# A fitted model's guesses (not simulated directly)

[ML-r2SCAN] Mg30ScFe2Co9Cu2 (Amm2): resistivity times mean free path along best axis = 21.7 ×10⁻¹⁶ Ω m²
[ML-r2SCAN] Ca4Ta3Tl4Zn3Ni2 (I4mm): resistivity times mean free path along best axis = 18.8 ×10⁻¹⁶ Ω m²